# Properties predicted by machine learning for possibly hypothetical materials (not calculations)

ML-r2SCAN run on amorphous Ti68Lu17B15 (remark: a learned potential made the glass; the modulus is about 15% above a fully relaxed glass's) finished: modulus of elasticity = 90 GPa
ML-r2SCAN+rVV10 with HSE06 band edges run on P63cm GdInO3 (10-10) on Pm-3m SrTiO3 (110) (remark: 4f levels left out) finished: valence-band edge of GdInO3 above that of SrTiO3 = -0.22 eV
ML-r2SCAN+rVV10 run on amorphous SiO2–SnO2–GeO2 (67 mol% SiO2, 26 mol% SnO2, 7 mol% GeO2) (remark: a learned potential made the glass) finished: modulus of elasticity = 67 GPa
ML-r2SCAN+rVV10 run on Fe2SnCl8(31-1) surface (space group C2/c) finished: E_surf = 0.13 J m⁻²